Estimates from a network trained on simulations for known or invented materials:

When a β-Ga₀.₅Al₁.₅O₃/β-AlGaO₃ heterostructure, pseudomorphic on β-Al₀.₅In₀.₂₅Ga₁.₂₅O₃(010) is calculated with an ML model of a dielectric-dependent hybrid+SOC (remark: this method failed a lab check), the conduction band step from β-Al₁.₅Ga₀.₅O₃ to β-AlGaO₃ is -0.38 eV.
We ran ML-r2SCAN+rVV10 on LaSr₄Bi₅ [Immm] and found that its Drude plasma energy ħΩ_p is 3.05 eV.
When Ni₄BP₇ [R3] is calculated with ML-r2SCAN meta-GGA, the bulk resistivity at room temperature is 32.4 uOhm cm.
When MnPt₁₂Er₂Si₁₀ [Pmmm] is calculated with ML-r2SCAN meta-GGA, the compression modulus is 183 GPa.
When ReSiP [P3m1] is calculated with ML-r2SCAN meta-GGA, the direction-averaged coefficient of linear thermal expansion (CLTE) at 300 K is 5.2 ×10⁻⁶ K⁻¹.
When Tl₂PbSnCl₆ [P2₁/c] is calculated with ML-HSE06 hybrid DFT, the estimated VBM–CBM gap is 2.93 eV.
We ran ML-HSE06+SOC on a ZnTe₀.₅S₀.₅/Si₀.₇₈₁₂₅Ge₀.₀₉₃₇₅Sn₀.₁₂₅ heterostructure, pseudomorphic on CdS(001) (remark: this method failed a lab check) and found that its conduction band step from ZnS₀.₅Te₀.₅ to Si₀.₇₈₁₂₅Ge₀.₀₉₃₇₅Sn₀.₁₂₅ is -0.70 eV.
We ran ML-r2SCAN meta-GGA on BaZn(SeO4)2 [P-3] (remark: without LO-TO splitting) and found that its top zone-centre optical mode is 919 cm⁻¹.
When a-Ta₁₆Zr₁₄.₇O₆₉.₃ is calculated with ML-r2SCAN meta-GGA (remark: a learned potential made the glass), the static relative permittivity is 21.1.
We ran ML-r2SCAN meta-GGA on K₇NaPb₈O₁₂ [P1] and found that its ε∞ (r2SCAN) is 4.35.
When a-Si–La–Sc–O–N (17.6 at.% Si, 12.8 at.% La, 9.6 at.% Sc, 42 at.% O and 18 at.% N) is calculated with ML-r2SCAN meta-GGA (remark: a learned potential made the glass), the estimated bandgap with tail states is 3.16 eV.
When Ca₂SnB₈S₁₅ [P2₁2₁2] is calculated with ML-HSE06 hybrid DFT, the estimated VBM–CBM gap is 3.07 eV.
We ran ML-r2SCAN meta-GGA on the a-Al₂O₃–largely disordered CrHf interface (remark: a learned potential made the glass; this method failed a lab check) and found that its effective workfunction Φ_eff is 3.53 eV.
When a SrF₄(101̄) slab [C2/m] (from the bulk band edges) is calculated with ML-r2SCAN meta-GGA, the valence band maximum below the vacuum level is 8.65 eV.
When a-HfSbTeSe (atomic ratio Hf:Sb:Te:Se = 33:15:43:9) is calculated with ML-r2SCAN+rVV10 (remark: a learned potential made the glass), the formation energy per atom (E_form) is -0.63 eV/atom.
We ran ML-r2SCAN+D3 on a-AsSbTeSe (atomic ratio As:Sb:Te:Se = 46:13:12:29) (remark: a learned potential made the glass) and found that its formation energy per atom (ΔEf) is 0.03 eV/atom.